Throughout this document, values are a machine-learned model's estimates of what the named functional would produce, not calculations or measurements. Some random noise has been added.

If you need the interstitial detachment energy (cost of moving the added interstitial far from the cluster, all species neutral) for the complex formed when an interstitial C atom joins a vacancy with two Sb on neighbouring lattice sites in α-germanium, ML-HSE gives about 3.06 eV.
For a Pd–As defect pair (Pd_i–As_Si) in zinc-blende Si0.5Ge0.5 (ordered alloy phase), the binding energy Eb for neutral defects (energy released on pairing) at the ML-HSE level of theory is 0.4 eV.
For the attachment energy (one extra neutral interstitial joining a neutral cluster, positive if bound) for interstitial Co trapped by a dopant-vacancy complex of composition Se4V in α-germanium, the ML-HSE value is 1.5 eV.
What does ML-HSE give for the sequential binding energy (energy with which the preformed neutral cluster holds one further neutral interstitial) of diamond cubic silicon containing a single F interstitial attached to a dopant-vacancy complex of composition Sb3V? about 2.54 eV.
For a substitutional S impurity at the Ge site adjacent to a substitutional F impurity at the Si site in zinc-blende SiGe (ordered arrangement of the alloy atoms), the pair binding energy (isolated defects minus complex) for neutral pair from neutral constituents expected from ML-HSE is 2.29 eV.
The ML-HSE data give the interstitial detachment energy (cost of moving the added interstitial far from the cluster, all species neutral) for the complex formed when the Co_i defect joins the N2V cluster in silicon (Si) as about 2.14 eV.
The complex binding energy (> 0 is attractive) for neutral defects for an interstitial Pd atom neighboring an interstitial Cr atom in diamond cubic Si, according to ML-HSE, is 0.9 eV.
If you need the interstitial trapping energy (energy before capture minus energy after, neutral charge states throughout) for a single Bi2V defect in diamond-cubic germanium after capturing interstitial Ti, ML-HSE gives 1.68 eV.
[ML-HSE] The binding energy (positive if they attract) (between neutral defects) for a pair made of substitutional silver and substitutional vanadium in diamond-cubic Ge (Fd-3m) is about 0.73 eV.
Evaluating the association energy (neutral pair from neutral constituents, > 0 is attractive) for substitutional Mg adjacent to Pd in an interstitial position in α-germanium with ML-HSE gives 1.7 eV.
What does ML-HSE give for the vacancy-dopant cluster binding energy (amount by which the neutral cluster lies below all its isolated neutral parts) of the dopant-decorated vacancy N2As2V in Si? about 8.42 eV.
